Machine-learning estimates, not calculations

{"compound": "tetragonal TbPO₄ (110)/tetragonal BaHfN₂ (001) stack", "method": "surrogate r²SCAN+rVV10", "work of separation per unit area [J m⁻²]": 0.7}
{"compound": "rhombohedral Cs₂O (0001)/orthorhombic ZrGeTe₄ (010) stack", "method": "surrogate r²SCAN+rVV10", "work of separation per unit area [J m⁻²]": 0.29}
{"compound": "orthorhombic Ir₂Si (010)/trigonal Ni₂In₃ (101̄0) stack", "method": "surrogate r²SCAN+rVV10", "work of separation per unit area [J m⁻²]": 3.01}
{"compound": "cubic ZnS (110)/tetragonal LaSF (001) stack", "method": "surrogate r²SCAN+rVV10", "work of separation per unit area [J m⁻²]": 0.34}
{"compound": "cubic TmMg (110)/tetragonal Pt₂Si (101) stack", "method": "surrogate r²SCAN+rVV10", "work of separation per unit area [J m⁻²]": 3.69}
{"compound": "orthorhombic W₂C (010)/tetragonal WB (001) stack", "method": "surrogate r²SCAN+rVV10", "work of separation per unit area [J m⁻²]": 5.12}
{"compound": "trigonal TiTe₂ (0001)/cubic CdTe (110) stack", "method": "surrogate r²SCAN+rVV10", "remark": "this method failed a lab check: work of separation", "work of separation per unit area [J m⁻²]": 0.21}
{"compound": "C2/m NbTe2(10-1) on P-1 HfZrO4(110) [baddeleyite (110)]", "method": "surrogate r²SCAN+rVV10", "remark": "this method failed a lab check: work of separation", "work of separation per unit area [J m⁻²]": 0.39}
{"compound": "cubic Co (110)/rhombohedral GaF₃ (011̄2) stack", "method": "surrogate r²SCAN+rVV10", "remark": "this method failed a lab check: work of separation", "work of separation per unit area [J m⁻²]": 0.84}
{"compound": "cubic Ir (111)/monoclinic SnNb₂O₆ (100) stack", "method": "surrogate r²SCAN+rVV10", "remark": "this method failed a lab check: work of separation", "work of separation per unit area [J m⁻²]": 1.42}
{"compound": "TiO₂ (101) (P4₂/mnm)/rhombohedral MgCN₂ (112̄0) stack", "method": "surrogate r²SCAN+rVV10", "work of separation per unit area [J m⁻²]": 0.89}
{"compound": "rhombohedral Bi (0001)/cubic AgI (111)A stack", "method": "surrogate r²SCAN+rVV10", "remark": "this method failed a lab check: work of separation", "work of separation per unit area [J m⁻²]": 0.4}
{"compound": "orthorhombic CuSe₂ (010)/monoclinic Nb₂O₅ (100) stack", "method": "surrogate r²SCAN+rVV10", "remark": "this method failed a lab check: work of separation", "work of separation per unit area [J m⁻²]": 0.43}
{"compound": "tetragonal HfGeO₄ (112)/orthorhombic BaZnOS (110) stack", "method": "surrogate r²SCAN+rVV10", "work of separation per unit area [J m⁻²]": 1.85}
{"compound": "tetragonal MgGeP₂ (001)/tetragonal PbTiO₃ (100) stack", "method": "surrogate r²SCAN+rVV10", "work of separation per unit area [J m⁻²]": 1.22}
{"compound": "Fm-3m Rh2P(110) on Pnma LaGaO3(001)", "method": "surrogate r²SCAN+rVV10", "remark": "this method failed a lab check: work of separation", "work of separation per unit area [J m⁻²]": 1.36}
{"compound": "R-3m BaGeF6(01-12) on R-3m KDyS2(10-14)", "method": "surrogate r²SCAN+rVV10", "work of separation per unit area [J m⁻²]": 0.57}
{"compound": "cubic LaMg₃ (111)/cubic Si (100) stack", "method": "surrogate r²SCAN+rVV10", "remark": "this method failed a lab check: work of separation", "work of separation per unit area [J m⁻²]": 2.75}
{"compound": "orthorhombic HfGe₂ (010)/trigonal V₆C₅ (0001) stack", "method": "surrogate r²SCAN+rVV10", "work of separation per unit area [J m⁻²]": 3.97}
{"compound": "cubic NbIr₃ (100)/orthorhombic IrGe (001) stack", "method": "surrogate r²SCAN+rVV10", "work of separation per unit area [J m⁻²]": 4.31}
{"compound": "cubic V₃Si (110)/rhombohedral Al₂O₃ (011̄2) stack", "method": "surrogate r²SCAN+rVV10", "remark": "this method failed a lab check: work of separation", "work of separation per unit area [J m⁻²]": 2.32}
{"compound": "hexagonal ZrB₂ (0001)/orthorhombic MoGe₂ (001) stack", "method": "surrogate r²SCAN+rVV10", "work of separation per unit area [J m⁻²]": 4}
{"compound": "tetragonal Sn (110)/rhombohedral Bi₂Te₃ (0001) stack", "method": "surrogate r²SCAN+rVV10", "remark": "this method failed a lab check: work of separation", "work of separation per unit area [J m⁻²]": 0.35}
{"compound": "hexagonal La (0001)/cubic CoGa (110) stack", "method": "surrogate r²SCAN+rVV10", "work of separation per unit area [J m⁻²]": 2.8}
{"compound": "cubic Ta (110)/rhombohedral PtTe (0001) stack", "method": "surrogate r²SCAN+rVV10", "work of separation per unit area [J m⁻²]": 2.4}
{"compound": "Pt₃Sn (111) bonded to C (111) (diamond type)", "method": "surrogate r²SCAN+rVV10", "remark": "this method failed its lab check", "interface separation energy [J m⁻²]": 1.41}
{"compound": "orthorhombic Ga (100)/hexagonal Hf₅Si₃ (0001) stack", "method": "surrogate r²SCAN+rVV10", "work of separation per unit area [J m⁻²]": 3.5}
{"compound": "cubic LaSe (100)/orthorhombic CaNb₂O₄ (100) stack", "method": "surrogate r²SCAN+rVV10", "remark": "this method failed a lab check: work of separation", "work of separation per unit area [J m⁻²]": 0.94}
{"compound": "orthorhombic BeAl₂O₄ (100)/monoclinic Pb₂O₃ (101̄) stack", "method": "surrogate r²SCAN+rVV10", "work of separation per unit area [J m⁻²]": 1.81}
{"compound": "Fd-3m MgCu2(111) on Cmc21 Ag5SbS4(110)", "method": "surrogate r²SCAN+rVV10", "remark": "this method failed a lab check: work of separation", "work of separation per unit area [J m⁻²]": 1.93}
{"compound": "hexagonal Ti₂InN (0001)/orthorhombic YAlO₃ (110) stack", "method": "surrogate r²SCAN+rVV10", "remark": "this method failed a lab check: work of separation", "work of separation per unit area [J m⁻²]": 2.43}
{"compound": "Be(0001) on TiO2(101) (anatase structure)", "method": "surrogate r²SCAN+rVV10", "remark": "this method failed a lab check: a work of adhesion's change between two substrates", "interface separation energy [J m⁻²]": 0.9}